Surrogate-model predictions

4H-SiC (space group P63mc), vacancy-assisted diffusion of substitutional Ta on Si sites, -1 charge state
functional: estimated HSE06
migration barrier: 4.59 eV

monoclinic HfO2 (space group P21/c), vacancy-assisted diffusion of substitutional Te on O sites, +2 charge state
functional: ML-HSE06
migration barrier: 2.98 eV